Machine-learning estimates, not calculations

| formula | space group | system | theory | remark | result |
|---|---|---|---|---|---|
| cubic scandium(III) oxide | - | complex of boron replacing scandium and a missing scandium atom | estimated HSE | - | association energy ((B_Sc-V_Sc)^-1 formed from B_Sc^0 + V_Sc^-1, positive if bound) 1.19 eV |
| wurtzite AlN | P63mc | As on Al's site next to interstitial Be | ML-predicted HSE | shallow levels aren't counted | (+4/+2) CTL below the CBM 3.96 eV |
| alpha-quartz silicon(IV) oxide | #154 | complex of carbon replacing silicon and lithium replacing silicon | estimated HSE | shallow levels aren't counted | (+2/+1) CTL below the CBM 7.25 eV |
| monoclinic HfO2 | P21/c | In on Hf's site next to Na on Hf's site | ML-predicted HSE | shallow levels aren't counted | (+1/0) CTL above the VBM 0.49 eV |